CuTi2As3 (space group #115) by ML-r2SCAN, quasi-harmonic to first order -> αV/3 at 300 K (r2SCAN) 12 ppm/K
Sc2Cu4HgPtAu6 (space group Pmm2) by ML-r2SCAN, quasi-harmonic to first order -> αV/3 at 300 K (r2SCAN) 16 ppm/K
Re6Ba4O19 (space group #197) by ML-r2SCAN, quasi-harmonic to first order -> αV/3 at 300 K (r2SCAN) 5 ppm/K
Zn24Fe5 (space group #217) by ML-r2SCAN, quasi-harmonic to first order -> αV/3 at 300 K (r2SCAN) 18 ppm/K
VTiTaN3 (space group #74) by ML-r2SCAN -> average linear thermal expansivity at T = 300 K 6 ppm/K
bismuth orthoborate (BiBO3) (space group #14) by ML-r2SCAN, quasi-harmonic to first order -> αV/3 at 300 K (r2SCAN) 8 ppm/K
Pt2Bi4CuGaY (space group #160) by ML-r2SCAN, quasi-harmonic to first order -> αV/3 at 300 K (r2SCAN) 12 ppm/K
La4Zn2Ni9Sn6Ru27 (space group P2) by ML-r2SCAN, quasi-harmonic to first order -> αV/3 at 300 K (r2SCAN) 9 ppm/K